Surrogate-model predictions

Formula & Theory & Remark & Work of separation W$_{sep}$ [J m⁻²] \\
\hline
bcc V(100)/tetragonal Nb$_4$N$_5$(001) interface & ML-predicted r2SCAN+rVV10 & - & 5.1 \\
ZrN(001) (rock salt structure) with a NiAl(110) overlayer & ML-predicted r2SCAN+rVV10 & this method has passed no lab check, and failed one on pairs that react & 2.36 \\
cubic ScSe(100)/C15 YPt$_2$(111) interface & ML-predicted r2SCAN+rVV10 & - & 2.14 \\
antiperovskite Ti$_3$AlN(111)/orthorhombic ScAlN$_2$(100) [wurtzite (11-20)] interface & ML-predicted r2SCAN+rVV10 & this method failed a lab check: work of separation & 3.03 \\
rock-salt NdSb(100)/hexagonal CdSe(10-10) interface & ML-predicted r2SCAN+rVV10 & this method failed a lab check: work of separation & 0.6 \\
tetragonal Y$_2$BiO$_2$(101)/trigonal TiS$_2$(0001) interface & ML-predicted r2SCAN+rVV10 & this method failed a lab check: work of separation & 1.14 \\
P63/mmc Lu(0001) on P-3m1 CaZn2As2(0001) & ML-predicted r2SCAN+rVV10 & this method failed a lab check: work of separation & 2.3 \\
hexagonal YCu$_5$(11-21)/WC-type MoP(10-11) interface & ML-predicted r2SCAN+rVV10 & - & 3.41 \\
trigonal Ge$_2$As$_2$Te$_5$(0001)/rhombohedral MoS$_2$(0001) interface & ML-predicted r2SCAN+rVV10 & - & 0.29 \\
hexagonal ZrNi$_3$(10-10)/tetragonal CdSiAs$_2$(110) interface & ML-predicted r2SCAN+rVV10 & this method failed a lab check: work of separation & 2.93 \\
Immm Na2PtO2(011) on P42/mnm GeO2(110) & ML-predicted r2SCAN+rVV10 & - & 0.95 \\
Heusler Co$_2$MnSn(111)/cubic BaF$_2$(111) interface & ML-predicted r2SCAN+rVV10 & this method failed a lab check: work of separation & 1.16 \\